Properties predicted by machine learning for possibly hypothetical materials (not simulated directly):

Task: estimate the ML-r²SCAN+rVV10 result for the rhenium(0001)–1L antimonene interface.
Answer: unrelaxed work of separation 1.57 J/m²